Estimates, from a fitted model

For each compound: ML-estimated melting point T_m [kelvins]; ML-estimated enthalpy of formation [eV/at.]
TiSbCo$_{2}$ = 1700 -0.46
BSe = 1300 -0.39
Nb12WO33 = 1700 -2.77
Rb2NiTe2 [Immm] = 970 -0.78
Cl13CsK4Mn2 = 710 -1.69
HfSe = 2400 -1.28
CsVPbO₄ (cesium vanadium lead oxide) = 1100 -2.12
HfAlF$_{7}$ = 1300 -3.99
CuCd$_{2}$AlSe$_{4}$ = 1400 -0.73
K$_{2}$I$_{4}$O$_{5}$ = 650 -0.92
ordered K$_{0.5}$Na$_{0.5}$BH$_{4}$ = 760 -0.35
TiCa2 = 1100 0.05
Sc2MoO5 = 2200 -3.20
Yb$_{4}$H$_{3}$WCO$_{12}$ = 1500 -2.68
CrCdSn = 950 0.01
CrHCl$_{4}$ = 560 -1.16
FeSbCl$_{8}$ = 430 -0.90
FeO$_{5}$ = 300 -0.43
BaOs$_{2}$ = 1700 0.20
F$_{2}$ = 78 -0.22
ordered CdI$_{1.5}$Cl$_{0.5}$ = 750 -0.85
K$_{3}$InFeF$_{9}$ = 1000 -2.89
Si2Os = 1900 -0.39
Er2TiCl10 = 670 -2.20
Rb3BiBr6 = 810 -1.48
Ag$_{8}$PbO$_{6}$ [R-3] = 1000 -0.34
I$_{4}$InK = 600 -0.96
BSeBr$_{4}$Cl$_{3}$ = 320 -0.53
CuMo$_{0.05}$Cr$_{0.95}$O$_{4}$ = 1000 -1.39
In2Te3CuI = 1000 -0.40
Bi2S = 830 -0.19
F6LaRb3 [Fm-3m] = 1200 -3.50